ML estimates for real and hypothetical materials (not first-principles results)

According to ML-r²SCAN+rVV10 with HSE06 band edges, a Zr2InN (0001) (P63/mmc) contact on Hf2N2S (0001) (P-3m1) (remark: this method failed a lab check) has an E_c − E_F at the interface of -0.22 eV.
At the ML-r²SCAN+rVV10 with HSE06 band edges level, Fm-3m NdSe(100) on Fddd Ag2SeO4(011), fit 2 (remark: this method failed a lab check; 4f levels left out) shows an E_c − E_F at the interface of -0.13 eV.
According to ML-r²SCAN+rVV10 with HSE06 band edges, Fm-3m Co(100) on P21/c Ba2TiO4(010) (remark: this method failed a lab check) has an E_c − E_F at the interface of 2.57 eV.
According to ML-r²SCAN+rVV10 with HSE06 band edges, a hafnium dodecaboride (111) (Fm-3m) contact on ScAl3N4 (010) (Cm) [wurtzite (11-20)] (remark: this method failed a lab check) has an E_c − E_F at the interface of 2.02 eV.